Surrogate-model predictions

crystal & symmetry & system & theory & result \\
\hline
SiC & P63mc & Ru hopping via vacancies, 4H, on C's site, paired with a vacancy of C, charge 0 & ML-r2SCAN & diffusion barrier 4.42 eV \\
Ga2O3 & - & interstitial Zn atom in charge state 0, β-phase & ML-r2SCAN & long-range migration barrier 0.41 eV \\
monoclinic ZrO2 & - & N(i)(+1) & surrogate HSE06 & migration enthalpy 2.47 eV \\
SiGe & F-43m & migration of interstitial C, ordered zinc-blende, charge -2 & ML-predicted r2SCAN & rate-limiting migration barrier 0.81 eV \\
HfSiO4 & I41/amd & diffusing As interstitials in charge state +1, zircon-type & ML-r2SCAN & rate-limiting migration barrier 0.63 eV \\
silicon & - & +2 state of interstitial Pd & estimated r2SCAN & migration energy 0.64 eV \\
GaN & - & vacancy-mediated Br_N (V_N partner) [+1], wurtzite & ML-r2SCAN & migration enthalpy 4.35 eV \\
Ag & Fm-3m & substitutional Ca on the Ag sublattice diffusing with a Ag vacancy, fcc & ML-estimated r2SCAN & migration barrier 0.97 eV \\
Al2O3 & R-3c & arsenic migration by the interstitial mechanism, corundum, charge 0 & ML-HSE06 & migration barrier 1.57 eV \\
SrTiO3 & I4/mcm & Se_O-V_O pair with charge 0, tetragonal & estimated r2SCAN & kinetic barrier to long-range diffusion 2.26 eV \\
HfO2 & P21/c & Pd_int [+1], monoclinic & ML-estimated r2SCAN & diffusion barrier 2.83 eV \\
rhombohedral YOF & - & interstitially diffusing W in charge state +6 & ML-estimated r2SCAN & diffusion barrier 2.47 eV \\
MgO & Fm-3m & As migration by the vacancy mechanism, rock-salt, on O's site, paired with a vacancy of O, charge +1 & ML-estimated r2SCAN & diffusion barrier 2.98 eV \\
fluorite CaF2 & - & 0 state of Hf substituting Ca and migrating via a Ca vacancy & surrogate r2SCAN & kinetic barrier to long-range diffusion 2.92 eV \\
LaAlO3 & - & interstitial N atom, q = +3, rhombohedral & ML-predicted r2SCAN & migration barrier 1 eV \\
GeO2 & - & N_i(+3), rutile & ML-estimated r2SCAN & diffusion barrier 1.15 eV \\
GaAs & F-43m & C on the As site paired with a As vacancy [-2], zinc-blende & ML-predicted r2SCAN & activation energy for migration 2.37 eV \\
SnO & P4/nmm & Fe migration by the interstitial mechanism, tetragonal, charge +2 & ML-estimated HSE06 & long-range migration barrier 0.68 eV \\
WS2 & P63/mmc & -1 state of interstitial Ta, bulk 2H & ML-predicted HSE06 & diffusion barrier 1.51 eV \\
YF3 & Pnma & Sb_int in the +5 charge state, orthorhombic & ML-r2SCAN & kinetic barrier to long-range diffusion 2.48 eV \\